Estimated by a model fitted to DFT

{"formula": "HfSiO4", "sg": "I4_1/amd", "case": "N-Cl pair (N_O–Cl_O)", "xc": "ML-DFT-HSE06", "remark": "shallow levels aren't counted", "(+/0) thermodynamic transition level above the valence band edge [eV]": 2.26}
{"formula": "ZnTe", "case": "In-Cl pair (In_Zn–Cl_Te)", "xc": "surrogate DFT-HSE06", "binding energy for (Cl_Te–In_Zn)⁰ formed from Cl_Te⁻ + In_Zn⁺ (> 0 is attractive) [eV]": 0.94}
{"formula": "monoclinic HfO2", "case": "Zr-Se pair (Zr_Hf–Se_O)", "xc": "ML-predicted DFT-HSE06", "binding energy for (Se_O–Zr_Hf)²⁺ formed from Se_O²⁺ + Zr_Hf⁰ (> 0 is attractive) [eV]": 0.07}
{"formula": "tetragonal SrTiO3", "sg": "I4/mcm", "case": "H-B pair (H_i–B_Ti)", "xc": "ML-DFT-HSE06", "binding energy for neutral defects (> 0 is attractive) [eV]": 3.38}
{"formula": "h-BN", "sg": "P63/mmc", "case": "Cu on B's site next to In on B's site", "xc": "surrogate DFT-HSE06", "binding energy for EF = Ev + Eg/2 (> 0 is attractive) [eV]": 0.6}
{"formula": "α-quartz SiO2", "sg": "P3_221", "case": "Na-Sb pair (Na_i–Sb_Si)", "xc": "ML-estimated DFT-HSE06", "remark": "shallow levels aren't counted", "(0/2-) thermodynamic transition level above the valence band edge [eV]": 7.08}
{"formula": "sinoite (Si2N2O)", "case": "Fe-vacancy pair (Fe_i–Vac_Si)", "xc": "ML-predicted DFT-HSE06", "binding energy for (Vac_Si–Fe_i)²⁻ formed from Vac_Si²⁻ + Fe_i⁰ (> 0 is attractive) [eV]": 4.74}
{"formula": "wurtzite GaN", "sg": "P63mc", "case": "Cd on Ga's site next to interstitial Fe", "xc": "ML-DFT-HSE06", "remark": "shallow levels aren't counted", "(0/-) thermodynamic transition level above the valence band edge [eV]": 3.18}
{"formula": "ZnSe", "case": "N-Na pair (N_i–Na_Zn)", "xc": "ML-DFT-HSE06", "remark": "shallow levels aren't counted", "(0/-) thermodynamic transition level above the valence band edge [eV]": 1.04}
{"formula": "bixbyite Sc2O3", "case": "diffusion of interstitial As, +5 charge state", "xc": "ML-estimated DFT-r2SCAN", "migration barrier [eV]": 2.45}
{"formula": "4H-SiC", "sg": "P63mc", "case": "O on Si's site next to S on Si's site", "xc": "ML-predicted DFT-HSE06", "remark": "shallow levels aren't counted", "(0/-) thermodynamic transition level above the valence band edge [eV]": 2.76}
{"formula": "wurtzite ZnO", "sg": "P63mc", "case": "S on O's site next to Sr on Zn's site", "xc": "estimated DFT-HSE06", "remark": "shallow levels aren't counted", "(2+/0) thermodynamic transition level above the valence band edge [eV]": 0.39}
{"formula": "Al2O3", "sg": "R-3c", "case": "Mn migration by the vacancy mechanism, corundum, on Al's site, paired with a vacancy of Al, charge -2", "xc": "ML-DFT-HSE06", "migration barrier [eV]": 2.55}
{"formula": "ordered ferroelectric HfZrO4", "case": "diffusion of interstitial Fe, +3 charge state", "xc": "ML-estimated DFT-r2SCAN", "migration barrier [eV]": 2.39}
{"formula": "2H-MoS2", "case": "Ta-La pair (Ta_Mo–La_Mo)", "xc": "estimated DFT-HSE06", "binding energy for (La_Mo–Ta_Mo)⁻ formed from La_Mo⁰ + Ta_Mo⁻ (> 0 is attractive) [eV]": 0.13}
{"formula": "Si", "case": "Cu-P pair (Cu_i–P_Si)", "xc": "estimated DFT-HSE06", "binding energy for (P_Si–Cu_i)⁰ formed from P_Si⁺ + Cu_i⁰ + e⁻ (> 0 is attractive) [eV]": 0.45}